Approximate values: calculated results with some random noise added.

In the approximate r²SCAN description of the C-O pair (C$_\text{Si}$–O$_\text{i}$) in quartz (SiO$_{2}$) (P3$_{2}$21, No. 154) (remark: C_Si–O_i(-2) is lower with its parts further apart), the transition level above valence band (0/-2) is 3.8 eV.
The approximate r2SCAN+rVV10 with HSE06 band edges prediction for the electron barrier from the lower sheet into the upper of a GaSe/PtO$_{2}$ van der Waals heterostructure is 0.9 eV.
For a LaOBr/MoTeS van der Waals heterostructure, we find the approximate r2SCAN+rVV10 with HSE06 band edges electron barrier from the lower sheet into the upper to be about 2.64 eV.
For a BN/WSe$_{2}$ van der Waals heterostructure, the approximate r2SCAN+rVV10 with HSE06 band edges electron barrier from the lower sheet into the upper is 2.2 eV.
[approximate HSE06] The partition energy (inside Si0.75Ge0.25 less inside Si) for interstitial H at the Si$_{0.75}$Ge$_{0.25}$/Si(110) interface (1.19 × 10¹⁴ atoms per square centimeter) (remark: the alloy is an ordered stand-in) is -0.04 eV.
